Approximate values from a learned model for real and hypothetical materials

## Zn2Si2SbAs3 (C2), Ti_{Si} center
an ML model of the study of a defect (r²SCAN, against HSE06's band edges) results
remark: further charges may be stable
ΔEf of the defect at midgap under optimal growth conditions for its formation: 1.46 eV

## cation-ordered orthorhombic zinc titanium nitride, Al_{Zn} center
an ML model of the study of a defect (r²SCAN, against HSE06's band edges, with one trapped carrier's self-interaction removed) results
remark: further charges may be stable
ΔEf of the defect at midgap under optimal growth conditions for its formation: -0.29 eV

## In7AlSb8 (F-43m), H_{i} center
an ML model of the study of a defect (r²SCAN+rVV10, against HSE06's band edges) results
remark: further charges may be stable
ΔEf of the defect at midgap under optimal growth conditions for its formation: 1.79 eV

## GaAlP2 (P-4m2), Si_{Al} center, growth conditions giving the lowest defect formation energy
ML-r²SCAN with HSE06 band edges results
remark: further charges may be stable
formation energy with the Fermi level at midgap: -0.01 eV